Estimates, from a fitted model

For each compound: ML-estimated band gap [eV]; ML-estimated bulk modulus K [GPa]; ML-estimated enthalpy of formation [eV/atom]; ML-estimated high-frequency dielectric constant
AsPNi: 0.52 120 -0.36 19.0
S3ScTb: 2.01 80 -2.28 7.1
Cs3CuSe9Te: 1.39 16 -0.61 6.0
AlBr2CeO2: 3.40 46 -2.97 3.27
Sr0.99Ba0.01S: 4.31 56 -2.46 4.26
As3BMg3: 1.61 46 -0.42 7.8
Mn3Bi5Br12: 1.71 18 -0.80 5.8
BaNiS3Sc: 1.33 64 -1.82 6.8
BaF7O2RuTa: 2.17 43 -2.99 2.76
CeGeRbS4 (P2_1/m): 2.67 27 -1.55 4.29
Mg2NO12P3: 5.26 53 -2.29 2.34
Bi2CoCrO6: 1.60 100 -1.56 6.2
Sr2Ni0.5Zn0.5TeO6: 3.81 130 -2.28 3.73
Cd2H9C6N12F: 4.40 23 -0.08 2.90
K2.08N1.92As2Te5: 1.18 20 -0.28 8.3
V0.96Te0.04PbO3: 1.71 59 -2.02 5.4